film of cubic HfO2(110) on rhombohedral SbI3(0001) by ML-r2SCAN+rVV10 with HSE06 band edges -> valence offset (film less substrate) -0.19 eV
film of cubic CdTe(111)B on cubic Ge(111) by ML-r2SCAN+rVV10 with HSE06 band edges -> valence offset (film less substrate) -0.95 eV
film of cubic BAs(111)B on hexagonal MoTe2(0001) by ML-r2SCAN+rVV10 with HSE06 band edges -> valence offset (film less substrate) 0.26 eV
film of cubic InAs(100) on cubic BaSe(100) by ML-r2SCAN+rVV10 with HSE06 band edges -> valence offset (film less substrate) 1.37 eV
film of rhombohedral MgPdF6(01-12) on orthorhombic InPO4(001) by ML-r2SCAN+rVV10 with HSE06 band edges -> valence offset (film less substrate) -2.60 eV
film of tetragonal AlInP2(112) [zincblende (110)] on tetragonal BiOF(001) by ML-r2SCAN+rVV10 with HSE06 band edges -> valence offset (film less substrate) 3.01 eV
film of hexagonal AlN(10-10) on pyrite-type RuSe2(100) by ML-r2SCAN+rVV10 with HSE06 band edges -> valence offset (film less substrate) -1.12 eV
film of tetragonal SrWO4(001) on cubic SrTiO3(110) by ML-r2SCAN+rVV10 with HSE06 band edges -> valence offset (film less substrate) -1.27 eV
film of cubic CsPbF3(100) on hexagonal MoTe2(0001) by ML-r2SCAN+rVV10 with HSE06 band edges -> valence offset (film less substrate) 0.34 eV
film of rock-salt KI(110) on paraelectric BaAl2O4(0001) by ML-r2SCAN+rVV10 with HSE06 band edges -> valence offset (film less substrate) 1.29 eV
film of Ruddlesden-Popper Ca3Ti2O7(110) on cubic BaSe(100) by ML-r2SCAN+rVV10 with HSE06 band edges -> valence offset (film less substrate) -1.82 eV
film of wolframite InNbO4(110) on cubic SrF2(110), coincidence cell 2 by ML-r2SCAN+rVV10 with HSE06 band edges -> valence offset (film less substrate) 2.10 eV
film of cubic ZnAl2O4(100) on hexagonal CuAlO2(11-20) by ML-r2SCAN+rVV10 with HSE06 band edges -> valence offset (film less substrate) -2.56 eV
Pmc21 AlGaN2(100) [wurtzite (11-20)] on I4/mmm BaO2(001) by ML-r2SCAN+rVV10 with HSE06 band edges -> valence offset (film less substrate) 0.84 eV
I-42d CuAlS2(110) on P42/ncm AuBr(001) by ML-r2SCAN+rVV10 with HSE06 band edges -> valence offset (film less substrate) -0.33 eV
F-43m SiGe(110) on Fm-3m RbCl(100), fit 4 by ML-r2SCAN+rVV10 with HSE06 band edges -> valence offset (film less substrate) 2.79 eV
film of tetragonal Cu2HgGeS4(001) on emplectite BiCuS2(100) by ML-r2SCAN+rVV10 with HSE06 band edges -> valence offset (film less substrate) -0.11 eV
film of trigonal ZrS2(0001) on hexagonal CdS(11-20) by ML-r2SCAN+rVV10 with HSE06 band edges -> valence offset (film less substrate) -0.41 eV
film of rhombohedral MgTiO3(01-12) on InSe(0001) [P6_3/mmc], coincidence cell 2 by ML-r2SCAN+rVV10 with HSE06 band edges -> valence offset (film less substrate) -1.81 eV
film of orthorhombic BaMgF4(010) on zinc-blende BeTe(110) by ML-r2SCAN+rVV10 with HSE06 band edges -> valence offset (film less substrate) -6.09 eV
film of tetragonal Zr3GeO8(001) on hexagonal BeO(0001)B, coincidence cell 2 by ML-r2SCAN+rVV10 with HSE06 band edges -> valence offset (film less substrate) 0.24 eV
film of hexagonal BN(0001) on orthorhombic CsS(101) by ML-r2SCAN+rVV10 with HSE06 band edges -> valence offset (film less substrate) -2.93 eV
Pm-3m SrTiO3(100) on P21/c Bi2O3(10-1) by ML-r2SCAN+rVV10 with HSE06 band edges -> valence offset (film less substrate) -0.73 eV
film of cubic SrS(100) on rhombohedral RbSmS2(10-14) by ML-r2SCAN+rVV10 with HSE06 band edges (remark: 4f levels left out) -> valence offset (film less substrate) -0.10 eV